Estimated by a model fitted to DFT

[surrogate r2SCAN+rVV10] α-V3S(101)/rhombohedral Bi(0001) interface: work of separation = 1.57 J/m²
[surrogate r2SCAN+rVV10] face-centered cubic Pd(111)/cubic RbBr(100) interface (remark: this method failed a lab check: work of separation): work of separation = 0.55 J/m²
[surrogate r2SCAN+rVV10] rutile-type CoF2(101)/cubic GaN(111)B interface: work of separation = 1.71 J/m²
[surrogate r2SCAN+rVV10] hexagonal Cr2AlC(0001)/cubic Ta3Al2C(100) interface: work of separation = 4.87 J/m²
[surrogate r2SCAN+rVV10] anti-ThCr2Si2-type Gd2BiO2(101)/cubic MgS(100) interface (remark: this method failed a lab check: work of separation): work of separation = 0.92 J/m²
[surrogate r2SCAN+rVV10] tetragonal Sn(110)/3R-CuCrO2(1-102) interface (remark: this method failed a lab check: work of separation): work of separation = 0.86 J/m²
[surrogate r2SCAN+rVV10] orthorhombic PdSe2(001)/cubic NaCl(110) interface: work of separation = 0.25 J/m²
[surrogate r2SCAN+rVV10] P63/mmc Nb2AlC(0001) on F-43m GaP(110) (remark: this method failed a lab check: work of separation): work of separation = 3.38 J/m²
[surrogate r2SCAN+rVV10] Fm-3m Na2S(110) on I-43d Th3Sb4(110): work of separation = 0.85 J/m²
[surrogate r2SCAN+rVV10] tetragonal CoPt(001)/hexagonal Re(10-11) interface: work of separation = 5.75 J/m²
[surrogate r2SCAN+rVV10] orthorhombic PtSi(101)/cubic LuPd(110) interface: work of separation = 2.99 J/m²
[surrogate r2SCAN+rVV10] Os(0001)–PbWO4(101) (scheelite structure) interface (remark: this method failed a lab check: a work of adhesion's change between two substrates): work of separation = 0.88 J/m²
[surrogate r2SCAN+rVV10] orthorhombic Ag3PS4(100)/cubic Ag2O(100) interface: work of separation = 1.17 J/m²
[surrogate r2SCAN+rVV10] Pm-3m VRh3(111) on P-3m1 MgI2(0001) (remark: this method failed a lab check: work of separation): work of separation = 0.61 J/m²
[surrogate r2SCAN+rVV10] cubic RbI(100)/orthorhombic Ag2O3(010) interface: work of separation = 0.72 J/m²
[surrogate r2SCAN+rVV10] I4/mmm OsAl2(001) on R3m GeTe(11-20): work of separation = 1.4 J/m²
[surrogate r2SCAN+rVV10] cubic TmMg(110)/cubic AcH2(110) interface: work of separation = 1.56 J/m²
[surrogate r2SCAN+rVV10] P63/mmc Ti2GaN(0001) on P-3m1 Hf2N2S(0001) (remark: this method failed a lab check: work of separation): work of separation = 3.48 J/m²
[surrogate r2SCAN+rVV10] trigonal CaZn2P2(0001)/cubic CaSe(100) interface: work of separation = 0.58 J/m²
[surrogate r2SCAN+rVV10] P63/mmc Ti2GaN(0001) on Cmc21 MoP2(111): work of separation = 4.44 J/m²
[surrogate r2SCAN+rVV10] Al(111)–MgTiO3(10−14) (ilmenite structure) interface (remark: this method failed a lab check: a work of adhesion's change between two substrates): work of separation = 0.91 J/m²
[surrogate r2SCAN+rVV10] full-Heusler Co2FeAl(100)/rhombohedral Zr3O(0001) interface: work of separation = 5.27 J/m²
[surrogate r2SCAN+rVV10] tetragonal Ta2Ni(110)/rhombohedral Zr3O(0001) interface: work of separation = 4.55 J/m²
[surrogate r2SCAN+rVV10] tetragonal ZrSiS(001)/cubic PdCu3(110) interface: work of separation = 1.67 J/m²